These calculated values have been blurred a little, so none is exact.

Approximate HSE06 + spin-orbit coupling change in n-type Schottky barrier height for B replacing Si in atomic layer 3 of the interface between amorphous Ti0.50(Si,Ge)0.50 and Si0.5Ge0.5 (site 3, coordinated to 4 Si, wide sample 6): 0.44 eV.
For a system consisting of Bi2Te2Se on MoS2, the approximate r²SCAN+rVV10 with HSE06 band edges conduction-band offset (top layer minus the bottom layer) is -0.88 eV.
Based on approximate DFT-r2SCAN, the max. E_TS over solute jumps for diffusion of gallium-site silicon via gallium vacancies in β-Ga2O3 (q = -2) (remark: r2SCAN's barrier changed by +0.40 eV from the smaller supercell to the larger, so it may not be converged in the cell's size) is estimated at 3.09 eV.
For W-doped Cu at 400 K, the approximate DFT-r2SCAN free energy of solute segregation to grain boundaries is about -0.34 eV.
For Cl on C's site next to Ti on Si's site in 4H-SiC (P63mc), the binding energy of the complex for neutral pair from neutral constituents (positive = bound) at the approximate DFT-HSE06 level of theory is 1.4 eV.
As for Fe-doped Pt at 650 K, the free energy of solute segregation to grain boundaries with approximate DFT-r2SCAN comes out at about -0.1 eV.
What does approximate DFT-HSE06 give for the interfacial segregation energy relative to bulk GaN of Fe substituting for Al or Ga at the Al0.25Ga0.75N/GaN(0001) interface (2.85×10¹⁴ per cm²)? about 0.00 eV.
In the case of the (Al_Zn–H_i) defect complex in wurtzite ZnO (P6_3mc), the binding energy of the complex for neutral pair from neutral constituents (positive = bound) from approximate DFT-HSE06 is -1.1 eV.
The predicted conduction-band offset (second layer minus the first layer) for In0.5625Al0.4375P/In0.25Ga0.75As0.375P0.625 on GaAs(001), using approximate HSE06 + spin-orbit coupling, is -0.02 eV.
The approximate PBE0 number for the binding energy of the complex for Cl_O^- + Ga_Zr^- -> (Cl_O-Ga_Zr)^2- (positive = bound) of the (Cl_O–Ga_Zr) defect complex in m-ZrO2 is about 1.26 eV.
As for In substituting for Al or Ga at the AlAs/GaAs(001) interface (0.78×10¹⁴ per cm²), the change in band lineup (AlAs minus GaAs) with approximate DFT-r2SCAN comes out at 0.00 eV.
In the case of an Ag(111) contact to 1L HfSe2, the ideal work of separation (unrelaxed) from approximate r²SCAN+rVV10 is 0.78 J/m^2.
The approximate DFT-HSE06 data give the trap depth E_c − E_t (+/0) for the (Y_Zr–H_i) defect complex in baddeleyite (ZrO2) as 4.7 eV.
Approximate DFT-HSE06 predicts the barrier to long-range migration in three dimensions for platinum hopping between interstitial positions in zincblende BN (q = 0) to be 4.24 eV.
